Estimates for ideal, clean interfaces

{"formula": "C2/m As2Te3(100) on R-3m Ba3V2O8(0001)", "xc": "estimated r2SCAN+rVV10", "work per unit area to separate the interface into two free surfaces [J/m²]": 0.25}
{"formula": "Pt₆Si₅ (001) (P2₁/m) covered by Pt (110) (Fm3̄m)", "xc": "estimated r2SCAN+rVV10", "work per unit area to separate the interface into two free surfaces [J/m²]": 4.54}
{"formula": "Pd (100) (Fm3̄m) covered by MoO₂ (100) (P4₂/mnm)", "xc": "estimated r2SCAN+rVV10", "work per unit area to separate the interface into two free surfaces [J/m²]": 1.62}
{"formula": "PtAl (110) (P2₁3) covered by Pt₃Te₄ (0001) (R3̄m)", "xc": "estimated r2SCAN+rVV10", "work per unit area to separate the interface into two free surfaces [J/m²]": 1.38}
{"formula": "MgSiAs₂ (001) (I4̄2d) covered by MoN (101̄0) (P6₃mc)", "xc": "estimated r2SCAN+rVV10", "remark": "this method failed a lab check: work of separation", "work per unit area to separate the interface into two free surfaces [J/m²]": 2.18}
{"formula": "CaTiO₃ (001) (Pnma) covered by Hf₃Ge (110) (P4₂/n)", "xc": "estimated r2SCAN+rVV10", "remark": "this method failed a lab check: work of separation", "work per unit area to separate the interface into two free surfaces [J/m²]": 2.68}
{"formula": "ThIr₅ (101̄0) (P6/mmm) covered by LuRh₂ (110) (Fd3̄m)", "xc": "estimated r2SCAN+rVV10", "work per unit area to separate the interface into two free surfaces [J/m²]": 3.99}
{"formula": "MgAl₂O₄ (111) (Fd3̄m) covered by Ta₃N₅ (110) (Cmcm)", "xc": "estimated r2SCAN+rVV10", "work per unit area to separate the interface into two free surfaces [J/m²]": 2.35}
{"formula": "Ag (001)/OsB₂ (110) interface", "xc": "estimated r2SCAN+rVV10", "remark": "this method has passed no lab check, and failed one on pairs that react", "reversible work per unit area to separate the interface into two free surfaces [J/m²]": 2.46}
{"formula": "WS₂ (0001) (P6₃/mmc) covered by Y₂C (0001) (R3̄m)", "xc": "estimated r2SCAN+rVV10", "remark": "this method failed a lab check: work of separation", "work per unit area to separate the interface into two free surfaces [J/m²]": 1.63}
{"formula": "Fm-3m DyH2(110) on R-3 ZnTiO3(0001)", "xc": "estimated r2SCAN+rVV10", "remark": "this method failed a lab check: work of separation", "work per unit area to separate the interface into two free surfaces [J/m²]": 1.76}
{"formula": "TiGa₃ (101) (I4/mmm) covered by Al (111) (Fm3̄m)", "xc": "estimated r2SCAN+rVV10", "work per unit area to separate the interface into two free surfaces [J/m²]": 2.41}
{"formula": "CaI₂ (0001) (P3̄m1) covered by Pd (110) (Fm3̄m)", "xc": "estimated r2SCAN+rVV10", "remark": "this method failed a lab check: work of separation", "work per unit area to separate the interface into two free surfaces [J/m²]": 0.73}
{"formula": "Pm-3m TbHg(111) on R-3c NdAlO3(10-11)", "xc": "estimated r2SCAN+rVV10", "remark": "this method failed a lab check: work of separation", "work per unit area to separate the interface into two free surfaces [J/m²]": 1.82}
{"formula": "Sc₂C (0001) (P3̄m1) covered by AuSn (101̄0) (P6₃/mmc)", "xc": "estimated r2SCAN+rVV10", "work per unit area to separate the interface into two free surfaces [J/m²]": 2.51}
{"formula": "P-3m1 PdTe2(0001) on Fm-3m Pb(111)", "xc": "estimated r2SCAN+rVV10", "work per unit area to separate the interface into two free surfaces [J/m²]": 0.89}